Estimates for ideal, clean interfaces

| Formula | Method | Ideal work of separation (W_sep) [J m-2] |
|---|---|---|
| ThNiSn(110) [F-43m] grown on BeO(0001)A [P63mc] | ML-estimated r²SCAN+rVV10 | 1.88 |